Values estimated by a neural network for known or invented materials (not first-principles results)

With ML-r²SCAN with HSE06 band edges, we obtain for the interface between trinickel boride and germanium(001) (remark: this method failed a lab check) an electron barrier height of 0.58 eV.

With ML-r²SCAN with HSE06 band edges, we obtain for the interface between erbium arsenide and gallium nitride (000-1) (remark: this method failed a lab check; 4f levels left out) an electron barrier height of 0.71 eV.

Calculations on the interface between TiCr2 and InGaP2(110) with ML-r²SCAN with HSE06 band edges (remark: this method failed a lab check) yield an electron barrier height of 0.77 eV.

Calculations on the interface between TaPt2 and In2AsP(001) with ML-r²SCAN with HSE06 band edges (remark: this method failed a lab check) yield an electron barrier height of 0.03 eV.

With ML-r²SCAN with HSE06 band edges, we obtain for the interface between pentavanadium trisilicide and AlGaAs2(110) (remark: this method failed a lab check) an electron barrier height of 0.74 eV.

With ML-r²SCAN with HSE06 band edges, we obtain for FeNi on Si(111) (remark: this method failed a lab check) an electron barrier height of 0.55 eV.

Calculations on the interface between zirconium trialuminide and InAlAs2(001) with ML-r²SCAN with HSE06 band edges (remark: this method failed a lab check) yield an electron barrier height of 0.40 eV.

With ML-r²SCAN with HSE06 band edges, we obtain for the interface between V3Ir and silicon(111) (remark: this method failed a lab check) an electron barrier height of 0.54 eV.

With ML-r²SCAN with HSE06 band edges, we obtain for the interface between cobalt distannide and gallium nitride (0001) (remark: this method failed a lab check) an electron barrier height of 0.64 eV.

Calculations on the interface between Y5Ge3 and diamond(110) with ML-r²SCAN with HSE06 band edges (remark: this method failed a lab check) yield an electron barrier height of 4.12 eV.

Calculations on TaNi2Ga on Ga2AsP(001) with ML-r²SCAN with HSE06 band edges (remark: this method failed a lab check) yield an electron barrier height of 1.01 eV.

Calculations on ScNiSi on BAs(001) with ML-r²SCAN with HSE06 band edges (remark: this method failed a lab check) yield an electron barrier height of 1.15 eV.

Calculations on Ta5Si3 on AlN(10-10) with ML-r²SCAN with HSE06 band edges (remark: this method failed a lab check) yield an electron barrier height of 2.50 eV.

With ML-r²SCAN with HSE06 band edges, we obtain for the interface between Er5Si3 and aluminum nitride (000-1) (remark: this method failed a lab check; 4f levels left out) an electron barrier height of 2.43 eV.

Calculations on the interface between niobium monoboride and O-terminated diamond(111) with ML-r²SCAN with HSE06 band edges (remark: this method failed a lab check) yield an electron barrier height of 3.35 eV.

Calculations on WP2 on Si(001), with segregated Pd with ML-r²SCAN with HSE06 band edges (remark: this method failed a lab check) yield an electron barrier height of 0.57 eV.